Surrogate-model predictions

We ran surrogate r2SCAN+rVV10 on P63/mmc PtSb(10-10) on I41md NbAs(103) and found that its ideal work of separation is 1.01 J m-2.
We ran surrogate r2SCAN+rVV10 on cubic Cu(110)/cubic PbSe(111) (remark: this method failed a lab check: work of separation) and found that its ideal work of separation is 1.26 J m-2.